Estimates, from a fitted model

# ML-estimated Debye temperature Θ_D [K]; ML-estimated formation enthalpy per atom [eV/atom]; ML-estimated melting temperature T_m [K]; ML-estimated compression modulus [gigapascals]; ML-estimated average atomic volume [Å³]
SrYb2 123, -0.07, 1007, 15.6, 44.5
Cu0.98Zn0.02BiSeO (P4/nmm, #129) 243, -0.72, 1201, 83, 17.45
LuIrC2 334, -0.44, 2099, 210, 12.48
Al2B6Ce4Rh9 328, -0.80, 1715, 165, 14.71
LuGe5Ru 310, -0.41, 1260, 106, 18.11
Nb5O3 475, -1.66, 2163, 239, 13.47
Sr2CuTe0.89W0.11O6 (I4/m, #87) 392, -2.20, 1722, 129, 12.46
TiMn2AsHO7 454, -2.12, 1299, 103, 11.59
NaTlSe2 159, -0.66, 837, 25.1, 26.2
GeRu2 360, -0.12, 1721, 236, 13.87
LaCl2.7Br0.3 225, -2.75, 1139, 37.2, 27.4
Mn0.6MgGeGa0.4 345, -0.27, 1094, 70, 17.48
SmPtTl 187, -0.85, 1652, 100, 22.4
MoTiY 246, -0.05, 1579, 88, 20.9
LaOs3.4Ni0.6Sb12 267, -0.25, 1434, 104, 23.6
WSi1.134B3.066 677, -0.22, 2012, 254, 9.49
ZnW0.7Mo0.3O4 361, -2.07, 1402, 131, 11.66
Ru3Sb2 295, -0.14, 1740, 179, 16.96
FeIrP 323, -0.49, 1530, 220, 12.55
Sm0.8Y0.2Pd2Pb 179, -0.77, 1460, 95, 20.2
Ni0.65Pd0.35 370, -0.03, 1625, 182, 12.37
Cr4Sb2O 296, -0.52, 1396, 89, 16.01
Sr0.12Ba2.88Nb2NiO9 442, -2.99, 2240, 146, 13.51
CaCuHO5Sb 438, -1.83, 1420, 101, 11.26
Zr2V0.8Fe0.2 222, -0.09, 1435, 104, 19.90
Sr8Hf2Se13 220, -2.02, 1727, 43.0, 27.9
Rb3PSe3S 146, -1.09, 881, 15.6, 33.1
SrSnAs (P4/nmm, #129) 216, -0.84, 1334, 41.6, 29.6
ReSbZr 298, -0.49, 2190, 161, 19.72
Na0.58Ca0.42Ag3Ru4O12 420, -1.04, 1302, 182, 11.38
GdRu2As2 282, -0.79, 1834, 102, 17.33
Ru0.2Os0.8 477, -0.03, 2961, 390, 13.91